melt-quenched amorphous 86SiO$_{2}$–11.7Sc$_{2}$O$_{3}$–2.2TiO$_{2}$ (mol%); ML-r2SCAN (remark: a learned potential made the glass); estimated E$_{g}$ (with band tails) 4.09 eV
melt-quenched amorphous Si$_{0.86}$Mg$_{0.14}$O$_{1.423}$N$_{0.291}$; ML-r2SCAN (remark: a learned potential made the glass); estimated E$_{g}$ (with band tails) 3.87 eV
melt-quenched amorphous Si$_{0.94}$Ti$_{0.06}$O$_{1.455}$N$_{0.364}$; ML-r2SCAN (remark: a learned potential made the glass); estimated E$_{g}$ (with band tails) 2.40 eV
melt-quenched amorphous 47.1La$_{2}$O$_{3}$–45.6SiO$_{2}$–7.4TiO$_{2}$ (mol%); ML-HSE06 (remark: a learned potential made the glass); estimated E$_{g}$ (with band tails) 5.22 eV
melt-quenched amorphous Sb$_{28}$Se$_{72}$; ML-r2SCAN+D3 (remark: a learned potential made the glass); estimated band gap excluding tail states 0.98 eV
melt-quenched amorphous Sb$_{14}$Si$_{5}$Te$_{81}$; ML-HSE06 (remark: a learned potential made the glass); estimated band gap excluding tail states 1.16 eV
melt-quenched amorphous 39Al$_{2}$O$_{3}$–56.7SiO$_{2}$–2.8Y$_{2}$O$_{3}$–1.4SrO (mol%); ML-r2SCAN (remark: a learned potential made the glass); estimated E$_{g}$ (with band tails) 4.46 eV
melt-quenched amorphous Ge$_{30}$As$_{8}$S$_{62}$; ML-HSE06 (remark: a learned potential made the glass); estimated band gap excluding tail states 2.82 eV